Estimates, from a fitted model

compound | ML-estimated Debye temperature [K]
NbSe0.28Te1.72: 190
Ga5Rh3: 350
Cu5Fe8: 370
CaSZn4: 350
BaCo2Sb2: 250
CuIn0.6Zn0.4Se2: 240
TiAl5GaFeCoNi: 500
La3Fe5O12: 460